| crystal | space group | functional | interband ε2 (1.25 eV) |
|---|---|---|---|
| tetragonal Zr4ZnMoWC4 | P4/mmm, #123 | ML-r2SCAN | 31 |
| tetragonal AuPaGa6 | P4/mmm, #123 | ML-r2SCAN | 46 |
| cubic LaYAgGa | F-43m, #216 | ML-r2SCAN | 28 |
| monoclinic Sc4Sb2AsS | P2/m, #10 | ML-r2SCAN+rVV10 | 11 |
| monoclinic NiZrSe5 | P2_1/m, #11 | ML-r2SCAN+rVV10 | 14 |
| orthorhombic Mo2C | Pnnm, #58 | ML-r2SCAN | 32 |
| Y4NiTeSe2 | P2/m | ML-r2SCAN+rVV10 | 10 |
| rhombohedral BaCa2Pt2Ge2 | R-3m, #166 | ML-r2SCAN | 15 |
| orthorhombic Y8Sc16N15 | C222_1, #20 | ML-r2SCAN | 14 |
| monoclinic MgHf3P4 | P2/c, #13 | ML-r2SCAN | 11 |
| Sr6Ca4Mg2Co2Pd5 | Cmmm | ML-r2SCAN | 23 |
| monoclinic IrTe2Se6 | C2/m, #12 | ML-r2SCAN+rVV10 | 7 |
| tetragonal La2ScAu3Ge4 | P-4m2, #115 | ML-r2SCAN | 26 |
| tetragonal CaLaGa2 | P4/mmm, #123 | ML-r2SCAN | 26 |
| Ta5Nb4Ir | P4/mmm | ML-r2SCAN | 30 |
| hexagonal Zr12InSi2Ge6 | P-62m, #189 | ML-r2SCAN | 24 |
| tetragonal Sr2Tl5Ge | I4mm, #107 | ML-r2SCAN | 39 |
| tetragonal Hf3ScAl2B4 | I4/mmm, #139 | ML-r2SCAN | 20 |
| Ba2Ir3Sn | C2/c | ML-r2SCAN | 24 |
| hexagonal LaPtSi | P-6m2, #187 | ML-r2SCAN | 30 |
| tetragonal ZnRuIn5 | P4/mmm, #123 | ML-r2SCAN | 38 |
| tetragonal ThCu2 | I4/mmm, #139 | ML-r2SCAN | 39 |
| hexagonal Y2PdSi3 | P6/mmm, #191 | ML-r2SCAN | 13 |
| La2Br3Lu6 | P-62m | ML-r2SCAN | 24 |
| Na4Sc3AlN3 | I4/mmm | ML-r2SCAN | 10 |
| Y2AgGa3 | Amm2 | ML-r2SCAN | 26 |
| orthorhombic LaCu2Zn10 | Fmmm, #69 | ML-r2SCAN | 37 |
| orthorhombic V6Ga2AsRu2Pt | Cmmm, #65 | ML-r2SCAN | 36 |
| orthorhombic Ba3AgSb4 | Immm, #71 | ML-r2SCAN+rVV10 | 9 |
| tetragonal ScYRh4In2 | P4/mmm, #123 | ML-r2SCAN | 34 |
| Sc8MnIn3Co4 | P4/mmm | ML-r2SCAN | 17 |
| TiPd2Sn | Fm-3m | ML-r2SCAN | 23 |